Surrogate-model predictions

1. P213 RhSi(110)/P21/m ZrS3(001) stack: ML-estimated r2SCAN+rVV10 (remark: this method failed a lab check: work of separation) work of separation 0.88 J/m²
2. P63/mmc AlTi4N3(0001)/P63/mmc PdTe(0001) stack: ML-estimated r2SCAN+rVV10 work of separation 3.62 J/m²
3. R-3c LaAlO3(01-12)/Fd-3m MgIn2S4(100) stack: ML-estimated r2SCAN+rVV10 work of separation 1.11 J/m²
4. Pm-3m HfRu(111)/Cmce CoGe2(111) stack: ML-estimated r2SCAN+rVV10 work of separation 3.87 J/m²
5. Pm-3m YPd3(100) on P4/nmm AgLaOS(102): ML-estimated r2SCAN+rVV10 (remark: this method failed a lab check: work of separation) work of separation 1.83 J/m²
6. Pm-3m YbIn(111)/Pm-3m PrHg(111) stack: ML-estimated r2SCAN+rVV10 work of separation 2.49 J/m²
7. Fm-3m Co(100)/Pnnm CaBr2(010) stack: ML-estimated r2SCAN+rVV10 (remark: this method failed a lab check: work of separation) work of separation 0.64 J/m²
8. Pnma PdSi(101)/P-6m2 InSe(0001) stack: ML-estimated r2SCAN+rVV10 (remark: this method failed a lab check: work of separation) work of separation 0.58 J/m²